A fitted model's guesses for possibly hypothetical materials:

We ran ML-r2SCAN on Mo3Ti on amorphous SiO2 (remark: a learned potential made the glass) and found that its unrelaxed work of adhesion is 2.23 J/m2. When largely disordered Hf3Ba on amorphous Al2O3 is calculated with ML-r2SCAN (remark: a learned potential made the glass), the unrelaxed work of adhesion is 3.64 J/m2. When a film of crystalline CrPt on a-HfO₂, with 4.5 interfacial O atoms per nm² is calculated with ML-r2SCAN (remark: a learned potential made the glass), the unrelaxed work of adhesion is 2.77 J/m2. We ran ML-r2SCAN on a film of crystalline Au₃Ta on a-HfO₂, with 2 interfacial O atoms per nm² (remark: a learned potential made the glass) and found that its unrelaxed work of adhesion is 2.87 J/m2. We ran ML-r2SCAN on Ti3Fe on amorphous SiO2 (remark: a learned potential made the glass) and found that its unrelaxed work of adhesion is 3.04 J/m2. When a film of crystalline V₃TiN₄ on a-ZrO₂ is calculated with ML-r2SCAN (remark: a learned potential made the glass), the unrelaxed work of adhesion is 1.83 J/m2. When Tc3Ru on amorphous HfO2 is calculated with ML-r2SCAN (remark: a learned potential made the glass), the unrelaxed work of adhesion is 2.47 J/m2. When a film of Ni₃Cu on a-SiO₂ is calculated with ML-r2SCAN (remark: a learned potential made the glass), the unrelaxed work of adhesion is 0.72 J/m2. We ran ML-r2SCAN on a film of crystalline Zr₃Hf on a-ZrO₂ (remark: a learned potential made the glass) and found that its unrelaxed work of adhesion is 4.42 J/m2. When a film of RuTa on a-HfSiO₄, with 2 interfacial O atoms per nm² is calculated with ML-r2SCAN (remark: a learned potential made the glass), the unrelaxed work of adhesion is 1.94 J/m2. We ran ML-r2SCAN on largely disordered BeTa on amorphous ZrO2 with 7 O/nm² between them (remark: a learned potential made the glass) and found that its unrelaxed work of adhesion is 2.96 J/m2. We ran ML-r2SCAN on crystalline Ru3Ca on amorphous ZrO2 with 7 O/nm² between them (remark: a learned potential made the glass) and found that its unrelaxed work of adhesion is 3.25 J/m2. When a film of Cr₃Si on a-Al₂O₃ is calculated with ML-r2SCAN (remark: a learned potential made the glass), the unrelaxed work of adhesion is 1.62 J/m2. We ran ML-r2SCAN on a film of Cr₃Sb on a-SiO₂ (remark: a learned potential made the glass) and found that its unrelaxed work of adhesion is 0.10 J/m2. When crystalline Ni3Al on amorphous Al2O3 is calculated with ML-r2SCAN (remark: a learned potential made the glass), the unrelaxed work of adhesion is 1.51 J/m2. When a film of CdPt on a-HfO₂ is calculated with ML-r2SCAN (remark: a learned potential made the glass), the unrelaxed work of adhesion is 1.17 J/m2.